Output of a DFT surrogate:

formula & symmetry & theory & remark & result \\
\hline
GaAs1−xSbx (x = 0.5)/In0.4375Al0.5625As0.8125P0.1875 on InP(001) & - & ML-HSE06 + spin-orbit coupling & this method failed a lab check & conduction-band offset (In0.4375Al0.5625As0.8125P0.1875 minus GaAs0.5Sb0.5) 0.19 eV \\
KTlPaCl6 & P1 & ML-hybrid DFT (HSE06) & - & estimated energy band gap 3.26 eV \\